Values estimated by a neural network for real and hypothetical materials (not calculations):

Q: What does ML-r²SCAN+rVV10 give for mercury arsenide (HgAs2) (space group P41212)?
A: The vibrational free energy (50 K) is 21.9 meV/atom.

Task: estimate the ML-DFT-r2SCAN result for cerium zirconium oxide (CeZr3O8) (space group P63/mmc).
Answer: vibrational free energy (50 K) 64.3 meV/atom

Q: What does ML-r²SCAN+rVV10 give for C12H24FAuN6 (space group R-3)?
A: The vibrational free energy (50 K) is 208.4 meV/atom.

Q: What does ML-DFT-r2SCAN give for Sr2Si5N8 (space group Cc)?
A: The vibrational free energy (50 K) is 98.3 meV/atom.

Task: estimate the ML-DFT-r2SCAN result for manganese boride (Mn5B3) (space group I4/mcm).
Answer: vibrational free energy (50 K) 67.0 meV/atom

Task: estimate the ML-r²SCAN+rVV10 result for calcium cadmium arsenide (CaCd2As2) (space group P-3m1).
Answer: vibrational free energy (50 K) 22.8 meV/atom

Q: What does ML-DFT-r2SCAN give for La2SiO4Te (space group Pbcm)?
A: The vibrational free energy (50 K) is 62.9 meV/atom.

Task: estimate the ML-r²SCAN+rVV10 result for ZnGeSe2 (space group P3m1).
Answer: vibrational free energy (50 K) 24.5 meV/atom